Machine-learning estimates for real and hypothetical materials (not calculations)

We ran ML-HSE06 + spin-orbit coupling on the In₀.₆₂₅Al₀.₃₇₅As₀.₈₇₅P₀.₁₂₅/InAsP (P fraction 0.375) interface, pseudomorphic on In₀.₇₅Al₀.₂₅As(001) (remark: this method failed a lab check) and found that its valence band offset ΔEv (positive if lower in the second layer) is -0.07 eV.